Learned estimates of DFT results for possibly hypothetical materials (not first-principles results).

ML-r2SCAN run on In2 N1 Ti4 (Fd-3m), interchange of one In atom and one Ti atom, charge: 0 finished: E_f (close antisite pair) = 1.92 eV
ML-r2SCAN run on Li3Cu7As4 (R3m) finished: predicted band gap Eg = 0.00 eV
ML-DD-RSH-CAM with spin-orbit coupling run on Sb4TeSe5 (P2/m) finished: predicted band gap Eg = 0.37 eV
ML-r2SCAN run on W4O4(PO4)5 (Cc), (021) surface finished: E_surf = 0.91 J m-2